Machine-learning estimates, not calculations

{"formula": "MAX-phase V₂GaC (0001) on a fcc Ag (110) substrate", "xc": "ML-estimated r2SCAN+rVV10", "ideal work of separation [J/m^2]": 2.96}